Predictions of a model fitted to DFT for possibly hypothetical materials

- NpIrSn (space group P$\bar{6}$2m): ML-DFT-r2SCAN product of resistivity and electron mean free path along the least favourable axis 63 ×10⁻¹⁶ Ω m²
- CaMg$_4$Ge$_5$ (space group P$\bar{6}$): ML-DFT-r2SCAN product of resistivity and electron mean free path along the least favourable axis 79 ×10⁻¹⁶ Ω m²
- Sc$_3$Co$_2$IrGe$_3$ (space group P$\bar{6}$2m): ML-DFT-r2SCAN product of resistivity and electron mean free path along the least favourable axis 57 ×10⁻¹⁶ Ω m²
- LaPtAuGa (space group R3m): ML-DFT-r2SCAN product of resistivity and electron mean free path along the least favourable axis 24.4 ×10⁻¹⁶ Ω m²
- Y$_2$FeSi$_2$NiPt$_3$ (space group P$\bar{1}$): ML-DFT-r2SCAN product of resistivity and electron mean free path along the least favourable axis 35.9 ×10⁻¹⁶ Ω m²
- Ca$_6$Hf$_{18}$Sn$_2$IrPt$_{15}$ (space group Cmce): ML-DFT-r2SCAN product of resistivity and electron mean free path along the least favourable axis 73 ×10⁻¹⁶ Ω m²
- SiIn$_2$Al$_3$ (space group P4/mmm): ML-DFT-r2SCAN product of resistivity and electron mean free path along the least favourable axis 9.3 ×10⁻¹⁶ Ω m²
- CrFeSi (space group I4mm): ML-DFT-r2SCAN product of resistivity and electron mean free path along the least favourable axis 58 ×10⁻¹⁶ Ω m²
- VAgAl$_2$ (space group P4/mmm): ML-DFT-r2SCAN product of resistivity and electron mean free path along the least favourable axis 29.5 ×10⁻¹⁶ Ω m²
- BaLaIn (space group Pnma): ML-DFT-r2SCAN product of resistivity and electron mean free path along the least favourable axis 456 ×10⁻¹⁶ Ω m²
- Hg$_2$IrZn (space group P4/mmm): ML-DFT-r2SCAN product of resistivity and electron mean free path along the least favourable axis 15.2 ×10⁻¹⁶ Ω m²
- SrCoMg5 (space group R-3m): ML-DFT-r2SCAN product of resistivity and electron mean free path along the least favourable axis 31.8 ×10⁻¹⁶ Ω m²
- MnNb$_4$CoRh$_4$ (space group R$\bar{3}$m): ML-DFT-r2SCAN product of resistivity and electron mean free path along the least favourable axis 23.8 ×10⁻¹⁶ Ω m²
- Pd$_3$GeS (space group Pmma): ML-DFT-r2SCAN product of resistivity and electron mean free path along the least favourable axis 36.4 ×10⁻¹⁶ Ω m²
- Ni$_6$COs$_3$ (space group R3): ML-DFT-r2SCAN product of resistivity and electron mean free path along the least favourable axis 15.9 ×10⁻¹⁶ Ω m²
- Zr3TiPd2 (space group P4mm): ML-DFT-r2SCAN product of resistivity and electron mean free path along the least favourable axis 16.7 ×10⁻¹⁶ Ω m²
- HfSi3Ag6Ge2Au32 (space group C2/m): ML-DFT-r2SCAN product of resistivity and electron mean free path along the least favourable axis 22.9 ×10⁻¹⁶ Ω m²
- LaMg$_5$Ge$_2$Mo$_6$ (space group R$\bar{3}$m): ML-DFT-r2SCAN product of resistivity and electron mean free path along the least favourable axis 38.2 ×10⁻¹⁶ Ω m²
- La2CSb (space group P63/mmc): ML-DFT-r2SCAN product of resistivity and electron mean free path along the least favourable axis 118 ×10⁻¹⁶ Ω m²
- Pd$_3$AuGa$_4$ (space group R3): ML-DFT-r2SCAN product of resistivity and electron mean free path along the least favourable axis 19.0 ×10⁻¹⁶ Ω m²
- W$_2$ScPd$_3$ (space group R$\bar{3}$m): ML-DFT-r2SCAN product of resistivity and electron mean free path along the least favourable axis 14.1 ×10⁻¹⁶ Ω m²
- Ba$_3$Ga$_8$Pd$_9$Au$_2$C$_2$ (space group R3m): ML-DFT-r2SCAN product of resistivity and electron mean free path along the least favourable axis 42.8 ×10⁻¹⁶ Ω m²
- Sr$_2$CaSbGe$_2$ (space group Ibam): ML-DFT-r2SCAN product of resistivity and electron mean free path along the least favourable axis 108 ×10⁻¹⁶ Ω m²